Machine-learning estimates, not calculations

NbAs2(001) on top of NbAs(001)
functional: surrogate r2SCAN+rVV10
work of separation per unit area: 3.95 J/m2

HoHg(100) on top of PdGa(100)
functional: surrogate r2SCAN+rVV10
work of separation per unit area: 2.87 J/m2

LaRh2(111) on top of HfB12(111)
functional: surrogate r2SCAN+rVV10
work of separation per unit area: 4.62 J/m2

SrTl(111) on top of LiH(100)
functional: surrogate r2SCAN+rVV10
remark: this method failed a lab check: work of separation
work of separation per unit area: 0.38 J/m2

Cd(10-10) on top of CdTe(110)
functional: surrogate r2SCAN+rVV10
remark: this method failed a lab check: work of separation
work of separation per unit area: 0.52 J/m2

ZrN(100) on top of Li3Sb(100)
functional: surrogate r2SCAN+rVV10
remark: this method failed a lab check: work of separation
work of separation per unit area: 1.43 J/m2

TmMg(110) on top of Sr3SiO(100)
functional: surrogate r2SCAN+rVV10
remark: this method failed a lab check: work of separation
work of separation per unit area: 1.14 J/m2

SrZn2As2(0001) on top of hexagonal CdSe(10-10)
functional: surrogate r2SCAN+rVV10
work of separation per unit area: 0.82 J/m2

hexagonal Co(0001) on top of BaSe3(101)
functional: surrogate r2SCAN+rVV10
remark: this method failed a lab check: work of separation
work of separation per unit area: 1.85 J/m2

hexagonal MoS2(0001) on top of CaZrO3(100)
functional: surrogate r2SCAN+rVV10
work of separation per unit area: 0.45 J/m2

BiOBr(001) on top of InGaP2(112) [zincblende (110)]
functional: surrogate r2SCAN+rVV10
work of separation per unit area: 0.2 J/m2

Be(0001) on top of V2Se9(110)
functional: surrogate r2SCAN+rVV10
remark: this method failed a lab check: work of separation
work of separation per unit area: 1.05 J/m2

I41md TaAs(101) on I4/mcm Zr2Ni(101)
functional: surrogate r2SCAN+rVV10
work of separation per unit area: 3.31 J/m2

R-3 CaPtF6(01-12) on Pm-3m CsCl(110)
functional: surrogate r2SCAN+rVV10
work of separation per unit area: 0.42 J/m2

Cmcm CrB(111) on P63/mmc Hf(10-10)
functional: surrogate r2SCAN+rVV10
work of separation per unit area: 4.76 J/m2

Pm-3m NiAl(110) on I4/mmm Rb2HgO2(001)
functional: surrogate r2SCAN+rVV10
remark: this method failed a lab check: work of separation
work of separation per unit area: 0.4 J/m2